Estimates for ideal, clean interfaces

ML-predicted r2SCAN+rVV10 run on NdBO3(011) on a SiS2(100) substrate finished: work of separation = 0.28 J/m^2
ML-predicted r2SCAN+rVV10 run on ZrH2(101) on a TmMg(110) substrate finished: work of separation = 2.11 J/m^2
ML-predicted r2SCAN+rVV10 run on LaH2(111) on a CsAgO(100) substrate (remark: this method failed a lab check: work of separation) finished: work of separation = 0.71 J/m^2
ML-predicted r2SCAN+rVV10 run on Ta2Se3(10-1) on a NiTe2(0001) substrate finished: work of separation = 0.41 J/m^2
ML-predicted r2SCAN+rVV10 run on Fm-3m LiBr(110) on Fd-3m Ca2Ta2O7(110) finished: work of separation = 0.61 J/m^2
ML-predicted r2SCAN+rVV10 run on Cu3NbSe4(110) on a ZrGeTe4(010) substrate finished: work of separation = 0.34 J/m^2
ML-predicted r2SCAN+rVV10 run on Ce(001)/B-ended Ta2B(001) (CuAl2 structure) stack (remark: this method has passed no lab check, and failed one on pairs that react) finished: work of separation = 3.48 J/m^2
ML-predicted r2SCAN+rVV10 run on Ti3InN(100) on a Li(100) substrate finished: work of separation = 1.57 J/m^2
ML-predicted r2SCAN+rVV10 run on Ti2Se(100) on a GaGeTe(0001) substrate (remark: this method failed a lab check: work of separation) finished: work of separation = 1.3 J/m^2
ML-predicted r2SCAN+rVV10 run on Pnma Ru2Si(100) on I4/mmm Tb2O2Te(102) (remark: this method failed a lab check: work of separation) finished: work of separation = 2.21 J/m^2
ML-predicted r2SCAN+rVV10 run on SeO2(100) on an AgAlS2(110) substrate finished: work of separation = 0.56 J/m^2
ML-predicted r2SCAN+rVV10 run on Na(110)/MgF2(110) (rutile structure) stack (remark: this method failed a lab check: a work of adhesion's change between two substrates) finished: work of separation = 0.5 J/m^2
ML-predicted r2SCAN+rVV10 run on HoHg(100) on a Nb5Ge3(211) substrate finished: work of separation = 3.15 J/m^2
ML-predicted r2SCAN+rVV10 run on CuAl2(101) on an YbPd(110) substrate finished: work of separation = 2.62 J/m^2
ML-predicted r2SCAN+rVV10 run on TlF(100) on a Bi2TeO5(100) substrate finished: work of separation = 0.23 J/m^2
ML-predicted r2SCAN+rVV10 run on Re(10-11) on a SnO(001) substrate (remark: this method failed a lab check: work of separation) finished: work of separation = 1.75 J/m^2
ML-predicted r2SCAN+rVV10 run on Hf3Ge(110) on a TaIr3(110) substrate finished: work of separation = 6.38 J/m^2
ML-predicted r2SCAN+rVV10 run on Na(110)/MoSi-ended Mo3Si(001) (A15 structure) stack (remark: this method has passed no lab check, and failed one on pairs that react) finished: work of separation = 1.52 J/m^2
ML-predicted r2SCAN+rVV10 run on Sr(0001) on a CaPtO3(010) substrate (remark: this method failed a lab check: work of separation) finished: work of separation = 4.76 J/m^2
ML-predicted r2SCAN+rVV10 run on TaNi3(010) on a Pm(0001) substrate finished: work of separation = 3.84 J/m^2
ML-predicted r2SCAN+rVV10 run on ZrSiS(001) on a Ba3W2O9(01-12) substrate (remark: this method failed a lab check: work of separation) finished: work of separation = 0.6 J/m^2
ML-predicted r2SCAN+rVV10 run on BaSnO3(100) on a TiCoSb(100) substrate finished: work of separation = 2.23 J/m^2
ML-predicted r2SCAN+rVV10 run on NbAu2(10-10) on a Pd(100) substrate finished: work of separation = 5.37 J/m^2
ML-predicted r2SCAN+rVV10 run on Pt2Te3(0001) on an ErMg(111) substrate finished: work of separation = 2.33 J/m^2